Formula & Symmetry & Method & Electron DOS mass m_de [m₀] \\
\hline
Be2CoI6 & Pnma, orthorhombic & ML-r²SCAN+U & 11.9 \\
Cu2Mn4WTe8 & P-42m, tetragonal & ML-r²SCAN+rVV10 & 2.24 \\
Cs3Yb(SO4)3 & Cc & ML-r²SCAN & 16.6 \\
Ca2Zn(BO3)2 & C2/m, monoclinic & ML-r²SCAN & 0.55 \\
SrCo(CO3)F2 & P6_3, hexagonal & ML-r²SCAN+U & 20.0 \\
Rb5Ta3Nb2W10Se30 & Cm, monoclinic & ML-r²SCAN+rVV10 & 3.6 \\
Ra2MgAs2 & Ibam, orthorhombic & ML-r²SCAN+rVV10 & 0.38 \\
Sr2AlInO6 & R-3m, rhombohedral & ML-r²SCAN & 1.24 \\
ordered Sb2Se2.25S0.75 & I4/m, tetragonal & ML-r²SCAN+rVV10 & 0.72 \\
YSiS3 & P-31m, trigonal & ML-r²SCAN+rVV10 & 1.43 \\
Sr3YAs3 & Cmce, orthorhombic & ML-r²SCAN+rVV10 & 1.16 \\
C4H14Na2O12P4 & C2/c, monoclinic & ML-r²SCAN+rVV10 & 0.75 \\
Cs3H2RuBr4Cl8 & C2/m, monoclinic & ML-r²SCAN+rVV10 & 8.4 \\
Rb6Th3VCr6S19 & C2/c & ML-r²SCAN+rVV10 & 4.7 \\
Ag5CrCl8 & Cmmm & ML-r²SCAN+U+rVV10 & 7.5 \\
dysprosium gallium garnet & Ia-3d, cubic & ML-r²SCAN & 0.34 \\
Sr2FePO6 & I4/m, tetragonal & ML-r²SCAN+U & 8.8 \\
TlBaPSe4 & Pna2_1, orthorhombic & ML-r²SCAN+rVV10 & 0.66 \\
La2FeTe4 & P2_1, monoclinic & ML-HSE & 1.78 \\
Rb2CeHg2Se4 & C2/m, monoclinic & ML-r²SCAN+rVV10 & 6.0 \\
BeGaSiAg2Se3S2 & C2, monoclinic & ML-r²SCAN & 0.28 \\
Sr7Pa4ZrF44 & P1, triclinic & ML-r²SCAN & 29 \\
La6MgO4(SbO4)4 & P-1, triclinic & ML-r²SCAN & 0.61 \\
RbAcCr2O8 & P-3m1, trigonal & ML-r²SCAN & 6.2 \\
Mg5FeCu3Cl18 & P2_1/m, monoclinic & ML-r²SCAN+rVV10 & 11.0 \\
Rb2CdSnCl6 & R-3, rhombohedral & ML-r²SCAN+rVV10 & 0.75 \\
VP2O7 & P2_1/c, monoclinic & ML-r²SCAN+U & 7.3 \\
Cs2TlUF8 & I-4m2, tetragonal & ML-r²SCAN+U & 22.5 \\
RbLaMg4B2O9 & Pna21 & ML-r²SCAN & 0.56 \\
RbMnZrF7 & Cmcm & ML-r²SCAN+U & 15.7 \\
(NH4)2WS4 & C2/m, monoclinic & ML-r²SCAN+rVV10 & 2.42 \\
Na4Ac3Sm9Cd4O24 & C2, monoclinic & ML-r²SCAN & 0.43 \\